1. W18MoS35 (space group P3m1): ML-r²SCAN+rVV10 E_f -0.88 eV atom⁻¹
2. LaSbONa₂ (space group P4/nmm): ML-rev-vdW-DF2 E_f -1.61 eV atom⁻¹
3. CuZnSiO₄ (space group P4₁22): ML-HSE06 hybrid DFT E_f -1.86 eV atom⁻¹
4. Na₂Se₂·8H₂O (space group C2/c): ML-r²SCAN+rVV10 E_f -1.03 eV atom⁻¹